Machine-learning estimates, not calculations

formula & space group & system & theory & remark & result \\
\hline
polar orthorhombic hafnium oxide & - & diffusion of the Y$_{Hf}$-V$_{Hf}$ complex, net charge -5 & surrogate DFT-r2SCAN & - & migration barrier 2.89 eV \\
HZO & Pc, no. 7 & complex formed by a Si-for-Zr substitution and a Sc-for-Zr substitution, atomically ordered alloy & ML-estimated DFT-HSE06 & - & E$_{b}$ for Fermi energy at mid-gap (energy released on pairing) 0.18 eV \\
wurtzite aluminum nitride & P6$_{3}$mc, no. 186 & complex formed by Mn in an interstitial position and a Sn-for-Al substitution & ML-DFT-HSE06 & - & E$_{b}$ for neutral defects (energy released on pairing) 0.87 eV \\
4H-silicon carbide & P6$_{3}$mc, no. 186 & complex formed by Cl in an interstitial position and a C self-interstitial & ML-estimated DFT-HSE06 & shallow levels aren't counted & (3+/2+) CTL below the CBM 2.77 eV \\
monoclinic zirconia & P2$_{1}$/c, no. 14 & complex formed by an O self-interstitial and Li in an interstitial position & ML-estimated DFT-HSE06 & shallow levels aren't counted & (+/-) CTL above the VBM 2.15 eV \\
diamond-cubic silicon & - & diffusion of the Mn$_{Si}$-V$_{Si}$ complex, net charge 0 & ML-estimated DFT-HSE06 & - & migration barrier 1.43 eV \\
diamond-cubic carbon & - & Zr hopping between interstitial positions, doubly positive & ML-DFT-r2SCAN & - & migration barrier 2.51 eV \\
monoclinic gallium oxide & - & complex formed by F in an interstitial position and a F-for-O substitution & ML-predicted DFT-HSE06 & - & E$_{b}$ for neutral defects (energy released on pairing) 3.97 eV \\
zinc-blende gallium arsenide & F-43m, no. 216 & complex formed by a Sc-for-Ga substitution and a Ga-on-As antisite & ML-estimated DFT-HSE06 & - & E$_{b}$ for Ga$_{As}$ (q = -1) + Sc$_{Ga}$ (q = 0) ⇌ (Ga$_{As}$-Sc$_{Ga}$) (q = -1) (energy released on pairing) 0.18 eV \\
cubic indium oxide & - & complex formed by a B-for-In substitution and an As-for-In substitution & ML-predicted DFT-HSE06 & - & E$_{b}$ for As$_{In}$ (q = 0) + B$_{In}$ (q = 0) ⇌ (As$_{In}$-B$_{In}$) (q = 0) (energy released on pairing) 0.54 eV \\
α-alumina & R-3c, no. 167 & complex formed by a Re-for-Al substitution and a Ge-for-Al substitution & ML-predicted DFT-HSE06 & - & E$_{b}$ for neutral defects (energy released on pairing) 0.66 eV \\
Y2O3 & Ia-3 & Si migration by the interstitial mechanism, bixbyite, charge -2 & estimated DFT-HSE06 & - & migration barrier 1.6 eV \\
hexagonal lanthanum oxide & - & complex formed by a Si-for-La substitution and an As-for-O substitution & ML-predicted DFT-HSE06 & shallow levels aren't counted & (4+/2+) CTL above the VBM 2.18 eV \\
calcium fluoride & Fm-3m, no. 225 & complex formed by a Re-for-Ca substitution and an O-for-F substitution & ML-DFT-HSE06 & - & E$_{b}$ for Fermi energy at mid-gap (energy released on pairing) 1.79 eV \\
wurtzite GaN & P63mc & Na on Ga's site next to interstitial N & ML-DFT-HSE06 & - & E$_{b}$ for Na$_{Ga}$ (q = 0) + N$_{i}$ (q = +2) ⇌ (Na$_{Ga}$-N$_{i}$) (q = +2) (energy released on pairing) 2.95 eV \\
zinc-blende gallium antimonide & - & diffusion of the Si$_{Ga}$-V$_{Ga}$ complex, doubly negative & ML-estimated DFT-r2SCAN & - & migration barrier 1.88 eV \\
anatase TiO2 & I41/amd & In on Ti's site next to Lu on Ti's site & ML-estimated DFT-HSE06 & shallow levels aren't counted & (0/2-) CTL above the VBM 1.14 eV \\
bixbyite scandium oxide & - & Mn hopping between interstitial positions, doubly positive & estimated DFT-HSE06 & - & migration barrier 1.17 eV \\
β-silicon nitride & - & complex formed by a Ta-for-Si substitution and a Lu-for-Si substitution & ML-DFT-HSE06 & shallow levels aren't counted & (-/2-) CTL above the VBM 5.01 eV \\
zinc-blende ZnTe & - & Fe hopping between interstitial positions, net charge 0 & ML-predicted DFT-HSE06 & - & migration barrier 0.55 eV \\
ceria (CeO$_{2}$) & - & complex formed by a Ti-for-Ce substitution and a Ga-for-Ce substitution & ML-estimated DFT-HSE06 & - & E$_{b}$ for neutral defects (energy released on pairing) 0.56 eV \\
α-quartz silica & P3$_{2}$21, no. 154 & complex formed by a Nb-for-Si substitution and a C-for-Si substitution & ML-predicted DFT-HSE06 & shallow levels aren't counted & (+/0) CTL above the VBM 4.23 eV \\
bromellite (beryllium oxide) & - & complex formed by K in an interstitial position and a Mo-for-Be substitution & surrogate DFT-HSE06 & - & E$_{b}$ for Mo$_{Be}$ (q = +1) + K$_{i}$ (q = +1) ⇌ (Mo$_{Be}$-K$_{i}$) (q = +2) (energy released on pairing) -0.55 eV \\
rhombohedral yttrium oxyfluoride & - & Fe hopping between interstitial positions, net charge 0 & estimated DFT-r2SCAN & - & migration barrier 1.24 eV \\
zinc-blende gallium phosphide & - & N hopping between interstitial positions, doubly positive & ML-DFT-r2SCAN & - & migration barrier 1.53 eV \\
zinc-blende CdTe & F-43m & B on Cd's site next to interstitial Cu & estimated DFT-HSE06 & - & E$_{b}$ for B$_{Cd}$ (q = +1) + Cu$_{i}$ (q = +1) + 2 e⁻ ⇌ (B$_{Cd}$-Cu$_{i}$) (q = 0) (energy released on pairing) 0 eV \\
orthorhombic yttrium fluoride & - & Ge hopping between interstitial positions, net charge +4 & ML-predicted DFT-HSE06 & - & migration barrier 2.04 eV \\
hcp ruthenium & - & diffusion of the H$_{Ru}$-V$_{Ru}$ complex & ML-predicted DFT-r2SCAN & - & migration barrier 1.14 eV \\
zinc-blende ZnS & F-43m & Cd on Zn's site next to Hf on Zn's site & ML-DFT-HSE06 & - & E$_{b}$ for neutral defects (energy released on pairing) 0.2 eV \\
diamond-cubic Ge & Fd-3m & K on Ge's site next to S on Ge's site & surrogate DFT-HSE06 & - & E$_{b}$ for K$_{Ge}$ (q = 0) + S$_{Ge}$ (q = +1) ⇌ (K$_{Ge}$-S$_{Ge}$) (q = +1) (energy released on pairing) 2.28 eV \\
cubic boron nitride & - & complex formed by a Cu-for-B substitution and an Al-for-B substitution & surrogate DFT-HSE06 & shallow levels aren't counted & (-/2-) CTL above the VBM 3.21 eV \\
wurtzite zinc oxide & P6$_{3}$mc, no. 186 & complex formed by a Zr-for-Zn substitution and a La-for-Zn substitution & estimated DFT-HSE06 & shallow levels aren't counted & (3+/2+) CTL above the VBM 2.29 eV \\